Machine-learning estimates, not calculations

Q: What does estimated r²SCAN+rVV10 give for a film of TaTe4(110) on TiSb2(101)?
A: The work of separation W_sep is 0.92 J m-2.

Q: What does estimated r²SCAN+rVV10 give for P63/mmc Ti3Al(20-21) on P63/mmc Ta2AlC(0001)?
A: The work of separation W_sep is 5.12 J m-2.

Task: estimate the estimated r²SCAN+rVV10 result for a film of Ti3B4(001) on MnPd(110).
Answer: work of separation W_sep 3.28 J m-2

Q: What does estimated r²SCAN+rVV10 give for a film of PtO2(110) on CdF2(110)?
A: The work of separation W_sep is 1.24 J m-2.

Q: What does estimated r²SCAN+rVV10 give for R-3m SrSn2As2(0001) on Fm-3m CeO2(111) (remark: this method failed a lab check: work of separation)?
A: The work of separation W_sep is 0.46 J m-2.

Q: What does estimated r²SCAN+rVV10 give for a film of Sc2C(01-11) on NiGe(101)?
A: The work of separation W_sep is 2.96 J m-2.

Task: estimate the estimated r²SCAN+rVV10 result for a film of TbN(100) on CaIn2P2(0001).
Answer: work of separation W_sep 1.11 J m-2

Q: What does estimated r²SCAN+rVV10 give for a film of Ir(111) on Sr3SiO5(110) (remark: this method failed a lab check: work of separation)?
A: The work of separation W_sep is 1.25 J m-2.

Task: estimate the estimated r²SCAN+rVV10 result for a film of Y2C3(110) on CdTe(110) (remark: this method failed a lab check: work of separation).
Answer: work of separation W_sep 1.5 J m-2

Task: estimate the estimated r²SCAN+rVV10 result for a film of RuAl(110) on MoSi2(001).
Answer: work of separation W_sep 4.12 J m-2

Task: estimate the estimated r²SCAN+rVV10 result for a film of hexagonal NbN(10-12) on WN(10-10).
Answer: work of separation W_sep 3.7 J m-2

Task: estimate the estimated r²SCAN+rVV10 result for a film of PdSi(111) on HfN(100).
Answer: work of separation W_sep 2.2 J m-2

Q: What does estimated r²SCAN+rVV10 give for Ibam Ti6Ge5(010) on Im-3m Fe(110)?
A: The work of separation W_sep is 3.86 J m-2.

Task: estimate the estimated r²SCAN+rVV10 result for R-3c LaCuO3(11-20) on P4/nmm BiOF(001) (remark: this method failed a lab check: work of separation).
Answer: work of separation W_sep 0.78 J m-2

Task: estimate the estimated r²SCAN+rVV10 result for a film of Nb6C5(110) on ScSi(001).
Answer: work of separation W_sep 2.62 J m-2

Q: What does estimated r²SCAN+rVV10 give for a film of Ti6Ge5(010) on Mg(10-10)?
A: The work of separation W_sep is 1.72 J m-2.

Q: What does estimated r²SCAN+rVV10 give for a film of Ta2O5(100) on WS2(0001)?
A: The work of separation W_sep is 0.4 J m-2.

Task: estimate the estimated r²SCAN+rVV10 result for a film of AlNbO4(001) on V2MoO8(010).
Answer: work of separation W_sep 1.43 J m-2

Q: What does estimated r²SCAN+rVV10 give for P6/mmm ThNi2(10-10) on Fm-3m TaC(100)?
A: The work of separation W_sep is 3.05 J m-2.

Q: What does estimated r²SCAN+rVV10 give for a film of TiSi2(010) [Cmcm] on Ba3As14(011) (remark: this method failed a lab check: work of separation)?
A: The work of separation W_sep is 1.13 J m-2.

Q: What does estimated r²SCAN+rVV10 give for a film of Si(110) on NiF2(110)?
A: The work of separation W_sep is 1.18 J m-2.

Q: What does estimated r²SCAN+rVV10 give for a film of Gd2BiO2(103) on AgCu2PS4(010) (remark: this method failed a lab check: work of separation)?
A: The work of separation W_sep is 0.78 J m-2.

Task: estimate the estimated r²SCAN+rVV10 result for a film of RuB2(001) on NbPd3(112).
Answer: work of separation W_sep 4.14 J m-2

Task: estimate the estimated r²SCAN+rVV10 result for a film of VTc(100) on Ba2HfS4(001) (remark: this method failed a lab check: work of separation).
Answer: work of separation W_sep 1.68 J m-2